# Estimates from a network trained on simulations for possibly hypothetical materials (not simulated directly)

With ML-r2SCAN+rVV10, we obtain for Al2SbAs (P-4m2) an average linear thermal expansion coefficient at 300 K of 4.5 ppm/°C.
Calculations on Ac2SnO2Se3 (Pnma, #62) with ML-r2SCAN meta-GGA yield an average linear thermal expansion coefficient at 300 K of 13.4 ppm/°C.
With ML-r2SCAN meta-GGA, we obtain for Ti3InC (Pm-3m, #221) an average linear thermal expansion coefficient at 300 K of 6.5 ppm/°C.
Calculations on YHfCl3 (Pnma, #62) with ML-r2SCAN+U yield an average linear thermal expansion coefficient at 300 K of 15.5 ppm/°C.
Calculations on Ba5Sr15In9Ni6 (P-1, #2) with ML-r2SCAN, quasi-harmonic to first order yield a mean linear thermal expansion coefficient at 300 K from r2SCAN of 17.7 ppm/°C.
With ML-r2SCAN meta-GGA, we obtain for MgTa2O6 (I-4) an average linear thermal expansion coefficient at 300 K of 5.1 ppm/°C.
Calculations on La3S4 (Pmn2_1, #31) with ML-r2SCAN, quasi-harmonic to first order yield a mean linear thermal expansion coefficient at 300 K from r2SCAN of 12.8 ppm/°C.
With ML-r2SCAN meta-GGA, we obtain for Ta2Nb4O15 (C2/c, #15) an average linear thermal expansion coefficient at 300 K of 2.6 ppm/°C.